Machine-learning estimates:

According to ML-r²SCAN, a Pt$_{3}$Ru gate on amorphous ZrO$_{2}$ (remark: a learned potential made the glass; this method failed a lab check) has a metal gate effective work function of 4.97 eV.
At the ML-r²SCAN level, BaCo on amorphous Al2O3 (remark: a learned potential made the glass; this method failed a lab check) shows a metal gate effective work function of 3.23 eV.
At the ML-r²SCAN level, a Mo$_{3}$Cu gate on amorphous Al$_{2}$O$_{3}$ (remark: a learned potential made the glass; this method failed a lab check) shows a metal gate effective work function of 4.01 eV.
At the ML-r²SCAN level, a crystalline Ta$_{3}$HfC$_{4}$ gate on amorphous Al$_{2}$O$_{3}$ (remark: a learned potential made the glass; this method failed a lab check) shows a metal gate effective work function of 3.79 eV.
According to ML-r²SCAN, a crystalline Mo$_{3}$Ni gate on amorphous ZrO$_{2}$ (remark: a learned potential made the glass; this method failed a lab check) has a metal gate effective work function of 4.01 eV.
According to ML-r²SCAN, an IrSr gate on amorphous ZrO$_{2}$ (remark: a learned potential made the glass; this method failed a lab check) has a metal gate effective work function of 3.58 eV.
At the ML-r²SCAN level, a crystalline Ti$_{3}$WC$_{4}$ gate on amorphous SiO$_{2}$ (remark: a learned potential made the glass; this method failed a lab check) shows a metal gate effective work function of 4.07 eV.
At the ML-r²SCAN level, Pd3Sb on amorphous SiO2 (remark: a learned potential made the glass; this method failed a lab check) shows a metal gate effective work function of 4.53 eV.